LiSr2B5O10 [P21/m], (001) surface
functional: ML-r2SCAN
VBM depth below vacuum: 6.0 eV

CaMn2SiAg2B2O10 [Cm], (010) face
functional: ML-r2SCAN+U
VBM depth below vacuum: 5.6 eV

KSr2IO6 [P2_1/c], (011) face
functional: ML-r2SCAN
VBM depth below vacuum: 4.2 eV

LiLa3GeS7 [P6_3], (10-10) face
functional: ML-r2SCAN
VBM depth below vacuum: 5.5 eV

ordered Na0.75Li2.25AlV2O8 [P-3m1], (11-20) face
functional: ML-r2SCAN+rVV10
VBM depth below vacuum: 6.9 eV

indium antimonide (InSb) [P4_2/mnm], (100) face
functional: ML-r2SCAN
VBM depth below vacuum: 4.9 eV

BeGa2SiAs4 [I-42m], (101) surface
functional: ML-r2SCAN
VBM depth below vacuum: 5.2 eV

Sr7H12Br2 [P-6], (0001) face
functional: ML-r2SCAN
VBM depth below vacuum: 5.5 eV